Estimates for ideal, clean interfaces

compound  theory  remark  work of separation (WoS) [J/m2]
cubic RbCl (100)/tetragonal CdZnTe2 (100) [zincblende (110)] junction  ML-estimated r2SCAN+rVV10  -  0.2
cubic CoAl (110)/hexagonal YSi2 (10-11) junction  ML-estimated r2SCAN+rVV10  -  2.7
cubic ScPd3 (100)/cubic Fe4N (111) junction  ML-estimated r2SCAN+rVV10  -  3.64
cubic ScSb (100)/hexagonal BaNiO3 (11-20) junction  ML-estimated r2SCAN+rVV10  this method failed a lab check: work of separation  1.71